Approximate values from a learned model:

Within ML-r2SCAN+rVV10, Au (111) bonded to TiSi (210) (FeB structure) (remark: this method failed a lab check) is found to have a work of separation of 2.51 J/m².
Within ML-r2SCAN+rVV10 with HSE06 band edges, Cd(0001) on KMgF3(110) (cubic perovskite structure) is found to have an electron barrier of 3.06 eV.
monoclinic AsTe2 in No. 4 was studied in ML-DFT (r2SCAN), where its electronic permittivity by r2SCAN equals 16.9.
Dilute-limit Al incorporation in rhombohedral Bi in No. 166 was studied in ML-r2SCAN+rVV10, where its heat of solution from its element equals 0.83 eV.
Within ML-RPBE, cubic Rh7W(211) in No. 225 is found to have an adsorption energy of O by RPBE of -0.49 eV.
V3Pt on AlP(001) was studied in ML-DFT (r2SCAN), where its interface energy equals 1.00 J/m².
Within ML-r2SCAN on a learned potential's paths, N(i) migration in cubic AlZr3N in No. 221 (path: the easiest) is found to have a migration barrier of 1.37 eV.
GeAs2PbSe5 in P21/m (temperature: 300) was studied in ML-r2SCAN+rVV10, where its mean lattice thermal conductivity with one isotope of each element at 300 K by the Boltzmann equation in r2SCAN equals 0.60 W/(m K).
Pd (111) bonded to LiTaO3 (10−10) (lithium niobate structure) was studied in ML-r2SCAN+rVV10 (remark: this method failed a lab check), where its work of separation equals 1.12 J/m².
C26H32Cl2Ta4CuO2 in P-1 was studied in ML-hybrid DFT (HSE06), where its estimated band gap equals 2.17 eV.
Within ML-DFT (r2SCAN), orthorhombic Au2NbZr in No. 38 is found to have a formation energy of -0.35 eV/atom.
Rh/Y site exchange in cubic Rh2Y in No. 227 (charge: 0) was studied in ML-DFT (r2SCAN), where its energy to exchange two nearby atoms equals 3.56 eV.
Within ML-r2SCAN+rVV10, Ge-Zn-O glass (cation ratio Ge:Zn = 92:8) (remark: a learned potential made the glass) is found to have a formation energy of -1.69 eV/atom.
Within ML-r2SCAN+rVV10 with HSE06 band edges, Na (110) (Im-3m) on a CuScS2 (11-20) (P3m1) substrate (remark: this method failed a lab check) is found to have an electron barrier of 0.34 eV.
Within ML-DFT (r2SCAN), RuPtAl2 in P4/mmm is found to have a bulk modulus of 221 GPa.
A vacant selenium site in trigonal ordered MoSe0.5S1.5 in No. 156 was studied in ML-r2SCAN+rVV10 with HSE06 band edges (remark: further charges may be stable), where its transition level above valence band (0/-1) equals 0.95 eV.
triclinic Lu2CuCr2O14Te2(010) in No. 2 (from the bulk band edges) was studied in ML-DFT (r2SCAN), where its ionization energy equals 6.75 eV.
Within ML-r2SCAN and r2SCAN+rVV10, triclinic C14H8S4 in No. 2 is found to have an electronic permittivity of 3.94.
tetragonal Sr3AsTe4Br in No. 140 was studied in ML-r2SCAN and r2SCAN+rVV10, where its static dielectric constant equals 18.6.
amorphous HfO2 covered by AuNb, interfacial oxygen 2 nm⁻² was studied in ML-DFT (r2SCAN) (remark: a learned potential made the glass), where its unrelaxed work of separation equals 2.72 J/m².
Within ML-r2SCAN+rVV10, Ga (010) bonded to PtSi (111) (MnP structure) (remark: this method failed a lab check) is found to have a work of separation of 2.18 J/m².
Within ML-DFT (r2SCAN), Zr2Pd on Si(001), with segregated Ti is found to have an interface energy of -0.46 J/m².
tetragonal Os2Hf3P2 in No. 139 was studied in ML-DFT (r2SCAN), where its shear modulus equals 98 GPa.
Within ML-DFT (r2SCAN), Na7SrCaPt in R3 is found to have an estimated band gap of 0.00 eV.
Dilute-limit Ca incorporation in cubic Ir in No. 225 was studied in ML-DFT (r2SCAN), where its heat of solution from its element equals 0.84 eV.
Sr6RhZn in Amm2 was studied in ML-DFT (r2SCAN), where its estimated band gap equals 0.00 eV.
Within ML-r2SCAN+rVV10 with HSE06 band edges, Co (0001) bonded to YOF (0001) (rhombohedral oxyfluoride structure) is found to have an electron barrier of 3.08 eV.
Ir(111) on TiC(001) (rock salt structure) was studied in ML-r2SCAN+rVV10 (remark: this method failed a lab check), where its work of separation equals 3.60 J/m².
monoclinic CdCsPO4 in No. 4 was studied in ML-DFT (r2SCAN), where its estimated band gap equals 3.80 eV.
Within ML-r2SCAN+rVV10, a Ba2TiO4 (001) (P21/c)/SiGe (110) (F-43m) junction (remark: this method failed a lab check) is found to have a work of separation of 1.09 J/m².
Rb2Cd3Cl8 in R-3m was studied in ML-DFT (r2SCAN), where its bulk modulus equals 21.3 GPa.
Within ML-r2SCAN with HSE06 band edges, β-Ga2O3 (001) with a ScRh3 overlayer (remark: this method failed a lab check) is found to have an electron barrier of 0.07 eV.